Machine-learning estimates, not calculations

Task: estimate the ML-predicted r2SCAN+rVV10 result for Pm-3m MgAg(100) on I4/mmm Y2BiO2(101).
Answer: work of separation 1.24 J/m2

Q: What does ML-predicted r2SCAN+rVV10 give for a film of Zn (0001) on V$_{3}$Sb (100)?
A: The work of separation is 2.74 J/m2.

Task: estimate the ML-predicted r2SCAN+rVV10 result for a film of BeO (10-10) on SrMoO$_{4}$ (101).
Answer: work of separation 0.69 J/m2

Q: What does ML-predicted r2SCAN+rVV10 give for Fd-3m LaRh2(111) on Fm-3m ScB12(111)?
A: The work of separation is 4.58 J/m2.

Task: estimate the ML-predicted r2SCAN+rVV10 result for P-3m1 ThCu2P2(0001) on P63/mmc MoSe2(0001).
Answer: work of separation 0.58 J/m2

Q: What does ML-predicted r2SCAN+rVV10 give for a film of NbC (100) on Lu$_{2}$Si$_{2}$O$_{7}$ (010) (remark: this method failed a lab check: work of separation)?
A: The work of separation is 1.34 J/m2.

Task: estimate the ML-predicted r2SCAN+rVV10 result for I4/mmm MoSi2(001) on P212121 Ag2GeO3(001) (remark: this method failed a lab check: work of separation).
Answer: work of separation 2.54 J/m2

Task: estimate the ML-predicted r2SCAN+rVV10 result for the CoAl (110)/Na$_{2}$O (111) interface (remark: this method failed a lab check: a work of adhesion's change between two substrates).
Answer: work of separation 0.6 J/m2